Wherever a method is named below, the value is a machine-learned estimate of what it would give, not a calculation or measurement. Some random noise has been added.

Property: work of separation after relaxation; system: an interface holding O impurities at 2.7e14 cm⁻² between W(110) and YAlO3(010) (orthorhombic perovskite structure) (remark: not checked against measurements); ML-estimated r2SCAN value: 2.2 J/m².
For a defect pair in Si with Ge substituting for Si next to interstitial Zr, the ML-estimated HSE06 binding energy (neutral pair relative to its separate neutral parts, positive if bound) is 0.2 eV.
Evaluating the pairing energy (isolated neutral defects minus neutral pair, positive if bound) for one Cr atom in place of a host Ti atom immediately neighbouring the Zn_i defect in anatase TiO2 with ML-estimated HSE06 gives about 3.29 eV.
Next is the C_i defect held at the Be2V cluster in germanium, where ML-estimated HSE06 puts the capture energy (drop in energy on adding one neutral interstitial to the neutral cluster) at about 4.29 eV.
For Bi(0001) on wurtzite-type GaN(10-10) with 9.9e14 atoms/cm² of N where the two meet (remark: not checked against measurements), the ML-estimated r2SCAN work of separation after relaxation is 0.1 J/m2.
For the Hf_i defect at the interface of ScSi on SiGe(001) (remark: an idealized interface), ML-estimated r2SCAN gives the segregation energy (minimum dopant energy over interface sites minus its energy within the semiconductor) as about -2.5 eV.
If you need the pair binding energy (energy of the isolated neutral defects minus that of the neutral pair) for the first-neighbour pair formed by Br substituting for O and a single Fe interstitial in α-quartz SiO2, ML-estimated HSE06 gives about -0.23 eV.
Density functional theory with ML-estimated HSE06 puts the pair binding strength (energy by which the neutral pair lies below its separate neutral constituents) for a complex of a vacancy left by a missing O atom and vanadium substituting for Ge at nearest-neighbour separation in GeO2 (P3121) at 0.1 eV.
For a monovacancy with one Sn and one In substituted in its first shell in germanium (remark: all defects neutral), we find the ML-estimated HSE06 total binding energy to be 2.2 eV.
For the pair binding strength (energy by which the neutral pair lies below its separate neutral constituents) for a defect pair in rutile TiO2 with a single Fe atom replacing Ti next to a single Hf atom replacing Ti, the ML-estimated HSE06 value is 0.4 eV.
Next is the Mg(0001)/W-ended W2B(001) (CuAl2 structure) interface with H at an areal density of 8.1 nm^-2 (remark: this method has passed no lab check, and failed one on pairs that react), where ML-estimated r2SCAN+rVV10 puts the impurity-modified work of separation at 2.1 J/m2.
At the ML-estimated r2SCAN level, the film-substrate work of separation (including relaxation, with the impurity remaining on the surface where it is more stable) for Au(001) on SiO2(101) (α-cristobalite structure) with B at 2/3 monolayer coverage trapped beneath the film (remark: not checked against measurements) is 0.05 J/m².
